Formula & Symmetry & Functional & ΔHf [eV/atom] \\
\hline
NbTl3V2O9 & P3 & ML-r2SCAN+rVV10 & -2.22 \\